| formula | space group | theory | bulk modulus [GPa] |
|---|---|---|---|
| Nd7Pt3 | P63mc | ML-r2SCAN | 55 |
| tetragonal SrSc2Pt2 | I4/mmm, no. 139 | ML-r2SCAN | 81 |
| tetragonal Zr4AlGe | P4/mcc, no. 124 | ML-r2SCAN+D4 | 116 |
| BaIn3AgBi2Te4 | Cmm2 | ML-r2SCAN+rVV10 | 34.0 |
| tetragonal Pd2TiSb | P4/mmm, no. 123 | ML-r2SCAN | 143 |
| triclinic TaTi14Ga7Rh10 | P-1, no. 2 | ML-r2SCAN | 176 |
| monoclinic Mg4Sc2AlCo6Cu3O22 | P21, no. 4 | ML-r2SCAN | 189 |
| tetragonal Ca2AuGa7 | P4mm, no. 99 | ML-r2SCAN | 67 |
| ZrCo2Ni | Cmcm | ML-r2SCAN | 167 |
| Mg4Rh2PdAuSb4 | I-4 | ML-r2SCAN+rVV10 | 99 |
| orthorhombic TaBiAl2 | Cmcm, no. 63 | ML-r2SCAN | 74 |
| Na3Sr3Li3Sm3Ge4 | P-6m2 | ML-r2SCAN+rVV10 | 27.7 |
| orthorhombic La3InS6 | P21212, no. 18 | ML-r2SCAN | 71 |
| Al6In4O15 | C2/m | ML-r2SCAN | 170 |
| monoclinic La4YTi4N10 | C2/m, no. 12 | ML-r2SCAN | 162 |
| Y2Ge5N9 | Pnnm | ML-r2SCAN+rVV10 | 151 |
| trigonal Li2Gd6NiSn4Au6 | P-3m1, no. 164 | ML-r2SCAN | 81 |
| monoclinic LaAlTe2 | Pm, no. 6 | ML-r2SCAN+rVV10 | 55 |
| hexagonal FeBi3Ru2 | P6/mmm, no. 191 | ML-r2SCAN+rVV10 | 83 |
| orthorhombic ordered Cd0.8Zn0.2S | Cmc21, no. 36 | ML-r2SCAN | 64 |
| monoclinic Hf2TiFe17Ni2Ag | Cm, no. 8 | ML-r2SCAN | 155 |
| tetragonal Ni2PtSr | I4/mcm, no. 140 | ML-r2SCAN | 101 |
| tetragonal ordered Mg0.5Zn0.5Br2 | I41cd, no. 110 | ML-r2SCAN | 8.5 |
| tetragonal Mg30MnCrO32 | P4/mmm, no. 123 | ML-r2SCAN+U+rVV10 | 167 |